Surrogate-model predictions

wurtzite AlN, Be–vacancy defect pair (Be_{i}–v_{Al}) by ML-estimated hybrid DFT (HSE06) (remark: shallow levels aren't counted) => acceptor ionization energy (0/-) 2.35 eV
HfO2 in Pca21, F on O's site next to interstitial Li by ML-hybrid DFT (HSE06) => pairing energy (isolated defects minus complex) for Fermi energy at the conduction band edge 1.03 eV